## In0.125Al0.875P/GaP on In0.125Al0.875P(001)
ML-HSE06 with spin–orbit coupling results
remark: this method failed a lab check
valence band offset (first layer relative to the second layer): -0.56 eV

## Rb$_{2}$LaScSe$_{4}$ (P2/m, #10)
ML-r²SCAN results
estimated electronic band gap: 2.01 eV

## Ca3Y9Al18CrSiO48 (P1)
ML-r2SCAN+U results
effective mass (holes): 13.8 mₑ

## Pr$_{2}$Sn$_{3}$Bi (Cmmm, #65)
ML-r²SCAN results
heat of formation: -0.68 eV per atom

## CaCd$_{3}$Se$_{4}$ (P$\bar{4}$3m, #215), substitutional P on the Se site (PSe)
ML-DD-RSH-CAM results
remark: further charges may be stable
ε(0/1−) − E$_{v}$: 1.38 eV

## Pb(111) on CaMoO4(001) (scheelite structure)
ML-r2SCAN+rVV10 with HSE06 band edges results
electron Schottky barrier: 0.51 eV

## ZnTe/Mg$_{0.0625}$Cd$_{0.9375}$O, coherently strained to (110)-oriented InP
ML-HSE06 with spin–orbit coupling results
remark: this method failed a lab check
valence band offset (first layer relative to the second layer): 0.81 eV

## Mo2Nb7N10 (Pm)
ML-r²SCAN results
heat of formation: -1.13 eV per atom

## chromium in gold at 900 K
ML-r²SCAN results
grain boundary segregation free energy: -0.09 eV

## Ca$_{4}$YScTa$_{2}$O$_{12}$ (P2$_{1}$/m, #11)
ML-r²SCAN results
effective mass (holes): 3.6 mₑ

## Ca$_{8}$Ag$_{8}$BiP$_{7}$ (P$\bar{6}$m2, #187)
ML-r²SCAN results
bulk elastic modulus: 64 GPa

## pyrochlore holmium stannate
ML-r²SCAN results
heat of formation: -2.88 eV per atom

## Na$_{2}$Cu$_{2}$TeO$_{6}$ (C2/m, #12), $\mathrm{V_{Na}}$ migration, ion charge: 1, path: the easiest
ML-r2SCAN on a learned potential's paths results
activation barrier for hopping: 0.63 eV

## amorphous Al44Zr45Si11 oxide
ML-r2SCAN+rVV10 results
remark: a learned potential made the glass
Young's modulus: 134 GPa

## Li$_{8}$FeIr$_{7}$Se$_{2}$S$_{14}$ (Amm2, #38)
ML-DD-r2SCANH with spin-orbit coupling results
estimated electronic band gap: 1.24 eV

## largely disordered HfPt on amorphous Al2O3
ML-r²SCAN results
remark: a learned potential made the glass
unrelaxed work of separation: 3.83 J/m2

## amorphous Sn30In26Zn26Ge18 oxide
ML-r2SCAN+rVV10 results
remark: a learned potential made the glass
density (d): 6.10 g/cm3

## In(001)/monolayer GeSe
ML-r2SCAN+rVV10 with HSE06 band edges results
remark: this method failed a lab check
electron Schottky barrier: 0.75 eV

## SiGe–amorphous Pr$_{2}$O$_{3}$ interface
ML-r2SCAN with hybrid band edges, after melting in r2SCAN results
remark: this method failed a lab check; 4f levels left out
conduction band offset (insulator relative to the semiconductor): 1.94 eV

## KNbO$_{3}$/Ba$_{0.5}$Ca$_{0.5}$ZrO$_{3}$, coherently strained to (001)-oriented PrScO$_{3}$
an ML model of a dielectric-dependent hybrid with spin–orbit coupling results
remark: this method failed a lab check
valence band offset (first layer relative to the second layer): 0.56 eV

## LaMg3Bi3 (R-3), La vacancy
ML-r2SCAN+rVV10 with HSE06 band edges results
remark: further charges may be stable
ε(0/1−) − E$_{v}$: 0.00 eV

## InGaAs$_{2}$(110) covered by ErBi
ML-r2SCAN with HSE06 band edges results
remark: this method failed a lab check; 4f levels left out
electron Schottky barrier: -0.15 eV

## film of Ir$_{3}$Al on amorphous Al$_{2}$O$_{3}$, with 4.5 O/nm² at the interface
ML-r²SCAN results
remark: a learned potential made the glass
unrelaxed work of separation: 2.58 J/m2

## Ba$_{6}$NbGa$_{3}$Si$_{2}$O$_{22}$ (P2$_{1}$/m, #11), calculated at 300 K
ML-r²SCAN results
isotopically pure lattice thermal conductivity: 1.26 W/mK

## BiTiNbO$_{6}$ (P1, #1)
ML-r2SCAN+U results
heat of formation: -2.65 eV per atom

## ThCr2Si2-type SrRh$_{2}$As$_{2}$, (103) slab
ML-r²SCAN results
surface formation energy: 0.65 J/m2

## amorphous Ge$_{0.61}$In$_{0.34}$B$_{0.05}$O$_{0.37}$N$_{0.96}$
ML-r2SCAN+rVV10 results
remark: a learned potential made the glass
energy of formation from the elements: -0.73 eV per atom

## AlSnTe$_{3}$ (P$\bar{3}$1m, #162)
ML-r2SCAN+rVV10 results
remark: without LO-TO splitting
highest Γ-point phonon frequency: 296 cm^-1

## Re(0001) on ZnF2(110) (rutile structure)
ML-r2SCAN+rVV10 with HSE06 band edges results
electron Schottky barrier: 1.77 eV

## Pt$_{2}$CoSi (Fmmm, #69), (131) slab
ML-r²SCAN results
vacuum work function: 5.08 eV

## Ia-3 Lu2O3(110) on P63/mmc MoTe2(0001), fit 2
ML-r2SCAN+rVV10 with HSE06 band edges results
valence band offset (film relative to the substrate): -1.13 eV

## C49 ZrSi$_{2}$(001) on top of trigonal CaIr$_{2}$P$_{2}$(0001)
ML-r2SCAN+rVV10 results
remark: this method failed a lab check
interfacial work of separation: 2.51 J/m2